Surrogate-model predictions

We ran ML-predicted HSE06 on Mg on Ga's site next to Mo on Ga's site in β-Ga2O3 (space group C2/m) and found that its binding energy E$_b$ (neutral defects, positive = bound) is 2.84 eV.
We ran surrogate HSE06 on substitutional oxygen on the silicon site neighboring substitutional boron on the carbon site in 4H-SiC and found that its binding energy E$_b$ (Fermi energy at the valence band edge, positive = bound) is 2.24 eV.
When substitutional calcium on the aluminum site neighboring substitutional carbon on the aluminum site in theta-Al$_2$O$_3$ is calculated with ML-predicted HSE06, the binding energy E$_b$ ($\mathrm{C_{Al}}^{1+}$ + $\mathrm{Ca_{Al}}^{1+}$ ⇌ ($\mathrm{C_{Al}}$-$\mathrm{Ca_{Al}}$)$^{2+}$, positive = bound) is 0.88 eV.
We ran ML-HSE06 on Sc on Hf's site next to interstitial N in monoclinic HfO2 (space group P21/c) and found that its binding energy E$_b$ ($\mathrm{Sc_{Hf}}^{1-}$ + $\mathrm{N_{i}}^{1-}$ ⇌ ($\mathrm{Sc_{Hf}}$-$\mathrm{N_{i}}$)$^{2-}$, positive = bound) is -0.09 eV.